Estimates from a network trained on simulations for possibly hypothetical materials (not calculations):

Calculations on a stack with a mixed oxide of carbon (75%) and lanthanum (25%) between amorphous SiO₂ and amorphous HfO₂ with ML-r2SCAN (remark: a learned potential made the glass; this method failed a lab check; the HfO2 is largely crystalline) yield a ΔVt of -0.660 V.

With ML-r²SCAN+rVV10, we obtain for NaLi₂Be₆Ga₁₂Te₁₂S₁₂ (P1) a modulus of rigidity (G) of 23.4 GPa.

With an ML model of a dielectric-dependent hybrid+SOC, we obtain for silver niobate/BiAl₀.₂₅Sc₀.₇₅O₃ grown on NdScO₃(001) (remark: this method failed a lab check) a barrier height for electrons going from AgNbO₃ to BiAl₀.₂₅Sc₀.₇₅O₃ of 1.08 eV.

With ML-r²SCAN+U, we obtain for a (33-1)-oriented Cs₄FeMo₃O₁₂ surface (Cc) an E_surf of 0.25 J/m².

Calculations on a (310)-oriented sillenite-type Bi₁₂SiO₂₀ surface with ML-r2SCAN yield an E_vac − E_VBM of 5.32 eV.

With ML-r²SCAN+rVV10, we obtain for amorphous carbon-hydrogen (71 at.% C and 29 at.% H, 1.812 g/cc) (remark: a learned potential made the glass) a modulus of elasticity of 131 GPa.

With ML-r²SCAN+rVV10, we obtain for NbIr₂ (Pnma) an enthalpy of formation of -0.60 eV atom⁻¹.

With ML-r2SCAN, we obtain for an isolated Si solute atom in fcc Pd a dissolution energy from the elemental solute of -1.83 eV.

Calculations on zirconium diselenide (0001) covered by Pt₂Ge₃ (001) with ML-r²SCAN+rVV10 with HSE06 band edges (remark: this method failed a lab check) yield an electron Schottky barrier of 0.16 eV.

With ML-r2SCAN, we obtain for a (131)-oriented NiMg₈Cd₇O₄Se₁₂ surface (P1) an E_surf of 0.50 J/m².

With ML-DD-r²SCANH with spin-orbit coupling, we obtain for Sr₉Ca₃BeO₂₂ (Cccm) an estimated bandgap of 6.42 eV.

Calculations on Mg2ZnTeSe2 (P-1) with ML-r²SCAN+rVV10 yield an electron effective mass m* of 0.213 m₀.

Calculations on YTi₄VCoSb₂Ir₃ (R3m) with ML-r2SCAN yield a modulus of rigidity (G) of 77 GPa.

Calculations on the Sn_Pt + Pt_Sn antisite pair in Y₂CoSn₂Pt (Pnma) (charge: 0) with ML-r2SCAN yield an energy cost of swapping two nearby atoms of 1.43 eV.

Calculations on a (001)-oriented Zr₂As surface (P4/nmm) with ML-r²SCAN+rVV10 yield an E_surf of 1.63 J/m².

With ML-r²SCAN+U, we obtain for a (10-10)-oriented AcFeTeO₆ surface (P-31c) an E_surf of 1.14 J/m².